{"compound": "Cu2O6SnTi(102)", "space_group": "P21, #4", "method": "ML-r²SCAN+U", "E_vac − E_VBM [eV]": 6.50}
{"compound": "HfO4Zr(11-1)", "space_group": "P2/c, #13", "method": "ML-r²SCAN", "E_vac − E_VBM [eV]": 7.19}
{"compound": "Al4Au3CsS6(131)", "space_group": "C2/m, #12", "method": "ML-r²SCAN+rVV10", "E_vac − E_VBM [eV]": 5.16}
{"compound": "BeLa2Te6Ti(0001)", "space_group": "R-3, #148", "method": "ML-r²SCAN", "E_vac − E_VBM [eV]": 5.38}
{"compound": "AlCuGeS4(100)", "space_group": "I-4, #82", "method": "ML-r²SCAN", "E_vac − E_VBM [eV]": 5.97}
{"compound": "PaOBr3", "space_group": "C2/m", "system": "(131) surface", "method": "ML-r²SCAN+rVV10", "E_vac − E_VBM [eV]": 7.46}
{"compound": "FeLiO7P2(201)", "space_group": "C2, #5", "method": "ML-r²SCAN+U", "E_vac − E_VBM [eV]": 7.30}
{"compound": "O4SnTe(010)", "space_group": "Pna21, #33", "method": "ML-r²SCAN+U+rVV10", "E_vac − E_VBM [eV]": 7.19}